## KF(100) (Fm-3m) grown on Al$_2$O$_3$(0001) (R-3c)
ML-r2SCAN+rVV10 results
remark: this method failed a lab check
work of separation W$_{sep}$: 1.4 J/m²

## Na4YNbO6 [C2]
ML-r2SCAN results
electronic dielectric permittivity ε$_{el}$ (r2SCAN meta-GGA): 3.4

## Ta(100) (Im-3m) on a ZnIn$_2$Se$_4$(100) (I-4) substrate
ML-r2SCAN+rVV10 with HSE06 band edges results
remark: this method failed a lab check
n-type Schottky barrier height: 0.5 eV

## Mn3O2(BO3) [Pbam], (010) surface
ML-r2SCAN results
ΔE_F* (r2SCAN): -0.9 eV

## In$_{0.75}$Ga$_{0.25}$As$_{0.5625}$P$_{0.4375}$/HgMgSe (Hg content 43.75%) heterojunction, strained to InP (001)
ML-HSE06 with spin–orbit coupling results
remark: this method failed a lab check
electron barrier from In$_{0.75}$Ga$_{0.25}$As$_{0.5625}$P$_{0.4375}$ into Hg$_{0.4375}$Mg$_{0.5625}$Se: 0.0 eV

## As$_2$Se$_3$(010) (P2$_1$/c)/Ag$_2$GeS$_3$(010) (Cmc2$_1$) heterostructure
ML-r2SCAN+rVV10 with HSE06 band edges results
hole barrier from As$_2$Se$_3$ into Ag$_2$GeS$_3$: 0.0 eV

## CaAgSb [Pnma], evaluated at temperature T = 300 K
ML-r2SCAN results
κ$_L$ (isotopically pure): 0.9 W/m·K

## FrCaYZnSe$_2$O$_{10}$ [P-1]
ML-r2SCAN results
CBM effective mass: 0.6 mₑ

## Ca$_2$Cd$_2$GaCl$_8$F$_3$ [Cm]
ML-r2SCAN and HSE06 results
ion-clamped dielectric constant: 2.7

## CsRb$_3$Cd$_2$Ge$_2$ [Pm]
ML-r2SCAN results
static dielectric constant κ: 14

## Li$_5$TcN$_4$ [Pmmn]
ML-r2SCANh results
remark: without LO-TO splitting
top zone-centre optical mode: 939 cm^-1

## TlIn$_2$Pb(0 0 1) [P4/mmm]
ML-r2SCAN+rVV10 results
work function Φ: 3.9 eV

## CdKTeBr [I2$_1$2$_1$2$_1$]
ML-HSE06 results
predicted band gap E$_g$: 2.6 eV

## AgCrTiS$_4$ [P2/m]
ML-r2SCAN results
ΔE$_f$: -1.0 eV per atom

## Zn$_2$GeSiP$_4$ [I-4], Sb$_\text{Ge}$ defect
ML-HSE06 results
remark: further charges may be stable
charge-state transition level (+/0) referenced to the VBM: 1.6 eV

## Ba$_3$TiS$_5$ [I4/mcm], Dy$_\text{Ba}$ defect
ML-r2SCAN+rVV10 with HSE06 band edges results
remark: further charges may be stable; 4f levels left out
charge-state transition level (0/-) referenced to the VBM: 2.3 eV

## InGa$_2$Ag$_4$BiTe$_8$ [P-1]
ML-r2SCAN results
predicted band gap E$_g$: 0.7 eV

## Ti3Rh5 on CdZnTe2(110)
ML-r2SCAN with HSE06 band edges results
remark: this method failed a lab check
n-type Schottky barrier height: 0.5 eV

## amorphous Nb$_{0.83}$B$_{0.12}$La$_{0.05}$O$_{2.33}$
ML-r2SCAN with HSE06's shift results
remark: a learned potential made the glass; this method failed a lab check
predicted band gap energy by the Tauc method: 4.2 eV

## SrZn$_4$SiRh(1 1 1) [Amm2]
ML-r2SCAN+rVV10 results
work function Φ: 3.6 eV

## K$_2$Sr$_2$Ca$_{24}$Ge$_3$Te$_{21}$ [P-3], V$_\text{Te}^{0}$ defect, tellurium chemical potential at its upper limit
ML-r2SCAN+rVV10 results
formation enthalpy: 4.5 eV

## Ru(0001) (P6$_3$/mmc) on a Ga$_2$O$_3$(0001) (R-3c) substrate, lattice match 2
ML-r2SCAN+rVV10 with HSE06 band edges results
remark: this method failed a lab check
n-type Schottky barrier height: 1.3 eV

## C$_9$H$_{24}$Cl$_2$N$_2$O [R3m]
ML-r2SCAN results
direction-averaged phonon thermal conductivity of the isotopically pure crystal at 300 K from the Boltzmann transport equation with r2SCAN: 1.5 W/m·K

## Y$_2$(CN$_2$)$_3$ [R-3c], Ga$_\text{Y}$ defect
ML-DD-RSH-CAM results
remark: further charges may be stable
charge-state transition level (0/-) referenced to the VBM: 4.8 eV